Note: every value here is a machine-learned estimate of the named method's result; none was calculated or measured. Some random noise has been added.

Going by ML-estimated r²SCAN+rVV10, the work of separation (relaxed separated slabs minus the joined interface, per unit area, with the impurity on its preferred side) for cobalt aluminide (110) in contact with tantalum nitride (11-20) (ε-TaN structure) across an interface containing 7.7 H atoms per square nanometre (remark: this method has passed no lab check, and failed one on pairs that react) should be about 1.2 J/m².
Result for the molybdenum (110)-on-niobium carbide (001) (rock salt structure) interface carrying an amount of C equivalent to 0.36 ML (remark: this method has passed no lab check, and failed one on pairs that react), ML-estimated r²SCAN+rVV10 level, relaxed separation work (lower of the values for leaving the impurity on the film or on the substrate): 3.0 J/m².
Checked the ML-estimated r²SCAN+rVV10 interfacial work of separation for the rhodium (111)/indium oxide (0001) (corundum structure) boundary decorated with F at a dose of 8.9e14 cm^-2 (remark: this method failed a lab check: a work of adhesion's change between two substrates) and got 1.50 J/m².
If ML-estimated r²SCAN+rVV10 is used for lead (001) in contact with rhodium silicide (110) (FeSi structure) across an interface containing 1.2e15 atoms/cm² of B (remark: this method has passed no lab check, and failed one on pairs that react), the resulting interfacial work of separation (both surfaces relaxed, impurity retained by the one that binds it more strongly) is 0.9 J/m².
The ML-estimated r2SCAN meta-GGA number for the relaxed adhesion energy (work per area to split the interface, minimized over which surface keeps the impurity) of zirconia (210) (polar orthorhombic hafnia structure) covered first with O at 6.9 atoms per nm² and then with sodium (110) (remark: not checked against measurements) is about 0.4 J/m².
For reference, the ML-estimated r2SCAN meta-GGA relaxed separation work (lower of the values for leaving the impurity on the film or on the substrate) for the vanadium (110)/titanium dioxide (100) (rutile structure) junction incorporating Zr at 3.7 atoms per nm² (remark: not checked against measurements) is 2.7 J/m².
According to ML-estimated r2SCAN meta-GGA, the relaxed separation work (lower of the values for leaving the impurity on the film or on the substrate) for B-terminated vanadium diboride (0001) (aluminium diboride structure) coated with magnesium (0001), with H at 0.17 monolayer coverage at the boundary (remark: not checked against measurements) equals 2.7 J/m².
The ML-estimated r2SCAN meta-GGA relaxed work of separation for barium (110) on Y-terminated yttrium diboride (11-21) (aluminium diboride structure) with H at 5.4 atoms per nm² where the two meet (remark: not checked against measurements) is 1.0 J/m².
For ruthenium (0001) bonded to O-terminated PdCoO2 (0001) (delafossite structure) with F impurities at 1.3e15 cm⁻² in between (remark: not checked against measurements), ML-estimated r2SCAN meta-GGA gives the relaxed interfacial work of separation as 0.0 J/m².
With ML-estimated r²SCAN+rVV10, the relaxed adhesion energy (work per area to split the interface, minimized over which surface keeps the impurity) for the tungsten (110)-on-PtCoO2 (11-20) (delafossite structure) interface carrying C at an areal density of 10.4 nm^-2 (remark: this method has passed no lab check, and failed one on pairs that react) is 2.2 J/m².
Within ML-estimated r²SCAN+rVV10, the relaxed work of adhesion for nickel monosilicide (111) (MnP structure) coated with lead (001), with 1.2e15 atoms/cm² of Cl at the boundary (remark: this method has passed no lab check, and failed one on pairs that react) comes to about 1.0 J/m².
